A fitted model's guesses for known or invented materials (not first-principles results).

* Rb₂O (I4/m): ML-r2SCAN+rVV10 E_f -1.07 eV atom⁻¹
* Al10VFe4PdRh3 (R-3m): ML-r²SCAN E_f -0.59 eV atom⁻¹
* Li₂In₂AlGe₂As (Imm2): ML-HSE estimated VBM–CBM gap 0.76 eV
* Na₂WCl₄F₂ (C2/m): ML-r2SCAN+U+rVV10 effective hole mass 7.3 m_e
* Sc₂Si₅Rh₅ (P6₃mc): ML-r²SCAN shear elastic modulus 83 GPa
* (101) Gd₂Si₂Pb₉O₁₉ surface (C2/m), from the bulk band edges: ML-r²SCAN ionization energy 5.62 eV
* (001) Al₂BiSb surface (I-42d), from the bulk band edges: ML-r²SCAN ionization energy 4.91 eV
* As₄S₄ (P2₁/c), substitutional iridium on the arsenic site (IrAs): an ML model of the study of a defect (r2SCAN+rVV10, against HSE06's band edges) (remark: further charges may be stable) E_f(defect) at EF = (EV + EC)/2 for the most favorable chemical potentials 2.57 eV
* β-AlGa₀.₇₅In₀.₂₅O₃/β-In₀.₅Al₁.₅O₃, coherently strained to (010)-oriented β-Al₀.₇₅Ga₁.₂₅O₃: an ML model of a dielectric-dependent hybrid+SOC (remark: this method failed a lab check) valence-band edge of β-AlIn₀.₂₅Ga₀.₇₅O₃ above that of β-Al₁.₅In₀.₅O₃ 0.16 eV
* (100) Cu₄OsS₄ surface (I-42m): ML-r²SCAN Ead of H using r²SCAN -0.18 eV
* β-Ga₂O₃/β-Ga₀.₇₅Al₁.₂₅O₃, coherently strained to (001)-oriented β-Ga₂O₃: an ML model of a dielectric-dependent hybrid+SOC (remark: this method failed a lab check) valence-band edge of β-Ga₂O₃ above that of β-Al₁.₂₅Ga₀.₇₅O₃ 0.19 eV
* (011) NaCaAsO₄ surface (Cmcm): ML-r²SCAN ionization energy 5.77 eV
* In₇Ag₁₄Te₃₀Mo (Cc): ML-r2SCAN+rVV10 (remark: without LO-TO splitting) top zone-centre optical mode 200 cm⁻¹
* (110) RaIrCu surface (P2₁3): ML-r²SCAN workfunction 2.12 eV
* Sc₂AlPO₆ (R3), calculated at 300 K: ML-r2SCAN+U κ_lat without phonon-isotope scattering 9.0 W/m·K
* melt-quenched amorphous Ge₁₆Sb₅₃Se₃₁: ML-r2SCAN+rVV10 (remark: a learned potential made the glass) formation energy -0.01 eV atom⁻¹
* Ca₂SiB₂O₇ (P-42₁m): ML-r²SCAN incompressibility 157 GPa
* ThHfFe2H6 (R-3m): ML-r²SCAN E_f -0.34 eV atom⁻¹
* SrO (Fm-3m), substitutional fluorine on the oxygen site (FO): ML-HSE (remark: further charges may be stable) acceptor ionization energy (0/-) 5.14 eV
* Ba₇ScAsP₄O₁₇ (C2): ML-r²SCAN ε(0) 15.4
* Ba₄Zr₃O₁₀ (I4/mmm), vacant oxygen site (VO): ML-HSE (remark: further charges may be stable) (+/0) level relative to the valence band maximum 4.35 eV
* Ca2Si (Pnma), Ca and Si on each other's sites, charge: 0: ML-r²SCAN close anti-site pair energy 4.48 eV
* Ba2LaV3O11 (P21): ML-r²SCAN ε(0) 13.4
* Sn/β-Ga₂O₃ (001): ML-r²SCAN interfacial energy γ 1.07 J/m²